ML estimates (not simulated directly):

- titanium pyrophosphate (TiP<sub>2</sub>O<sub>7</sub>) in No. 14: ML-r²SCAN static permittivity 10.9
- osmium tetrabromide (OsBr<sub>4</sub>) in No. 61: ML-r²SCAN and r²SCAN+rVV10 static permittivity 7.3
- AsMoO<sub>4</sub> in No. 65: ML-PBEsol+U static permittivity 30.9
- CdGaSbTe in No. 160: ML-r²SCAN and r²SCAN+rVV10 static permittivity 14.3
- MgSrF<sub>4</sub> (magnesium strontium fluoride) in No. 30: ML-r²SCAN+U and HSE06 static permittivity 7.8
- ScGaO<sub>3</sub> (scandium gallium oxide) in No. 194: ML-r²SCAN static permittivity 20.0
- Li<sub>2</sub>Ni<sub>3</sub>BiAsO<sub>8</sub> in No. 82: ML-r²SCAN+U and PBEsol+U static permittivity 18.6
- C<sub>30</sub>H<sub>34</sub>O<sub>8</sub> in No. 5: ML-r²SCAN static permittivity 3.74